Within ML-HSE06, CoGe2O6 (P42/mnm) is found to have an estimated band gap of 1.9 eV.

Within ML-evGW0, PtCsSe2 (P63/mmc) is found to have an estimated band gap of 1.4 eV.